At the ML-r²SCAN+rVV10 level, Cu2MgSiS4 [I-42m] shows an electron mass (in the ab plane) of 0.32 m_e. At the ML-r2SCAN level, AgPbSeF [P4/nmm] shows an electron mass (in the ab plane) of 0.30 m_e. At the ML-r2SCAN level, Ca2CdAs2 [P63/mmc] shows an electron mass (in the ab plane) of 0.152 m_e. At the ML-r²SCAN+rVV10 level, Cu2MgSiTe4 [I-42m] shows an electron mass (in the ab plane) of 0.42 m_e. According to ML-r²SCAN+U, SrMg2(AsO4)2 [R-3] has an electron mass (in the ab plane) of 0.43 m_e. At the ML-r2SCAN level, Ba3Sc2WO9 [P-3m1] shows an electron mass (in the ab plane) of 1.02 m_e. According to ML-r2SCAN, SrIn2SiO6 [R3] has an electron mass (in the ab plane) of 0.34 m_e. According to ML-r2SCAN, K5AuF8 [I-4] has an electron mass (in the ab plane) of 18.7 m_e. According to ML-r2SCAN, CoAl2Cr3Se8 [R3m] has an electron mass (in the ab plane) of 1.66 m_e. At the ML-r²SCAN+U level, AlCo(PO4)2 [R-3] shows an electron mass (in the ab plane) of 16.5 m_e. According to ML-r²SCAN+rVV10, Fr2PbF2Cl2 [I4/mmm] has an electron mass (in the ab plane) of 0.41 m_e. At the ML-r²SCAN+rVV10 level, Be5Se4S [R3m] shows an electron mass (in the ab plane) of 0.36 m_e.